Machine-learning estimates, not calculations

According to ML-predicted r²SCAN, In migration by the vacancy mechanism in SiC (space group F-43m) (3C, on C's site, paired with a vacancy of C, charge +1) has a migration barrier of 6.89 eV. According to estimated r²SCAN, B_i diffusion in magnesium oxide (MgO) (q=+1) has a migration barrier of 2.08 eV. At the surrogate r²SCAN level, Ru migration by the interstitial mechanism in Y3Al5O12 (space group Ia-3d) (garnet, charge +1) shows a migration barrier of 0.94 eV. According to estimated r²SCAN, Ru migration by the interstitial mechanism in Cu2O (space group Pn-3m) (cuprite, charge 0) has a migration barrier of 0.97 eV.